# Surrogate-model predictions for materials that may not exist (not calculations)

Within ML-r2SCAN+rVV10, against HSE06's band edges, the point defect As_Se in magnesium beryllium selenide Mg3BeSe4 in P-43m, No. 215 is found to have a deepest defect transition level, from the nearer of the VBM and CBM of 1.6 eV.
Within ML-r2SCAN, against HSE06's band edges, the point defect F_i in gallium arsenide GaAs in P6_3mc, No. 186 is found to have a deepest defect transition level, from the nearer of the VBM and CBM of 0.21 eV.